| Formula | Space group | Case | Theory | Remark | Result |
|---|---|---|---|---|---|
| SrCuH$_3$ | #36 | - | ML-r²SCAN | without LO-TO splitting | maximum zone-center phonon frequency (no LO-TO splitting) 1692 cm^-1 |
| ZrVO$_3$N | #14 | - | ML-HSE | - | static k value 26.7 |
| Sr$_3$Nb$_2$VTe$_3$H$_3$O$_{18}$ | #4 | for T = 300 K | ML-r²SCAN | - | phonon thermal conductivity of the isotopically pure crystal 1.28 W/m-K |
| K$_6$PbSe$_4$ | #186 | - | ML-HSE | - | predicted band-gap energy 2.50 eV |
| Y$_3$Ga$_2$ | #140 | - | ML-r²SCAN | - | predicted band-gap energy 0.00 eV |
| YHBr$_2$ | #148 | - | ML-r2SCAN+rVV10 | - | predicted band-gap energy 4.15 eV |
| Li(110) in contact with C49-structured ZrSi$_2$(001) | - | - | ML-r2SCAN+rVV10 | this method failed a lab check | interfacial work of separation 1.93 J/m² |
| Fe$_5$Co$_6$Ge | #71 | - | ML-r2SCAN, from the Fermi surface | - | mean plasma energy ħω_p 5.51 eV |
| PtAl$_4$Ge$_5$ | #164 | - | ML-r²SCAN | - | predicted band-gap energy 0.00 eV |
| Sr9In3N2 | P-3m1 | - | ML-r²SCAN | - | average linear thermal expansion coefficient at 300 K 16.1 ×10⁻⁶ K⁻¹ |
| Be$_3$Te$_4$Se$_2$O$_{15}$ | #60 | for T = 300 K | ML-r²SCAN | - | phonon thermal conductivity of the isotopically pure crystal 2.05 W/m-K |
| Bi2Sb3PO12F2 | P-1 | (010) surface, from the bulk band edges | ML-r2SCAN+rVV10 | - | VBM depth below vacuum 7.99 eV |
| TaCoRhIr | #160 | - | ML-r²SCAN | - | plasma frequency 3.71 eV |
| melt-quenched amorphous La$_2$O$_3$-Ga$_2$O$_3$ (molar ratio 83:17) | - | - | ML-r2SCAN+rVV10 | a learned potential made the glass | formation energy per atom -3.43 eV/atom |
| Zr3VCuN6 | C2/c | - | ML-r²SCAN | without LO-TO splitting | maximum zone-center phonon frequency (no LO-TO splitting) 745 cm^-1 |
| ordered Cs$_3$GeAs$_{0.5}$P$_{0.5}$ | #5 | - | ML-r2SCAN+rVV10 | - | hole eff. mass 2.12 m₀ |
| P8Se9S9 | P4mm | Sb on Se's site | ML-DD-RSH-CAM | further charges may be stable | (+/0) defect level above the top of the valence band 1.05 eV |
| Y2Au on AlGaAs2(001) | - | - | ML-r2SCAN with HSE06 band edges | this method failed a lab check | n-type Schottky barrier 0.44 eV |
| Ba$_2$Al$_2$Se$_5$ (301) surface | #15 | - | ML-r2SCAN+rVV10 | - | γ$_{surf}$ 0.51 J/m² |
| Y(0001) in contact with M′-fergusonite-structured YTaO$_4$($\bar{1}$11) | - | - | ML-r2SCAN+rVV10 with HSE06 band edges | - | n-type Schottky barrier 1.06 eV |
| Sr$_3$Ge$_2$Sb$_4$ | #9 | - | ML-r2SCAN+rVV10 | - | average lattice thermal conductivity κ$_L$ at 300 K without isotope scattering (Boltzmann transport equation, r2SCAN) 1.27 W/m-K |
| HfNi4Al3 | P-43m | - | ML-GGA-PBEsol | - | shear modulus of elasticity 60 GPa |
| Al$_{10}$Cd$_5$Si$_{12}$Au$_3$ | #63 | - | ML-r²SCAN | - | predicted band-gap energy 0.00 eV |
| TiMnC$_2$ (0001) surface | #166 | - | ML-r²SCAN | - | WF 3.81 eV |
| I-42d ZnSnSb2(100) on Fd-3m Ge(100) | - | - | ML-r2SCAN+rVV10 with HSE06 band edges | - | valence-band edge of the film above that of the substrate -0.06 eV |
| K$_2$Cu$_6$SiTeS$_5$ | #2 | - | ML-r2SCAN+rVV10 | - | bulk modulus 40.3 GPa |
| NaSb | #14 | antimony-site germanium | ML-HSE | further charges may be stable | acceptor ionization energy (0/-) 0.52 eV |
| K$_4$GdNp$_3$O$_{12}$ | #12 | - | ML-r2SCAN+U | - | hole eff. mass 13.0 m₀ |
| NaPbRhF$_6$ | #102 | - | ML-r²SCAN | - | electron effective mass 3.0 m₀ |
| Ca$_4$Ti$_3$O$_{10}$ (100) surface | #139 | from the bulk band edges | ML-r²SCAN | - | VBM depth below vacuum 5.23 eV |
| Ba9B60O20 | C2 | - | ML-r²SCAN | without LO-TO splitting | maximum zone-center phonon frequency (no LO-TO splitting) 1288 cm^-1 |
| Ar(111) on a Te$_2$O$_5$(001) substrate | - | - | ML-r2SCAN+rVV10 | this method failed a lab check | interfacial work of separation 0.13 J/m² |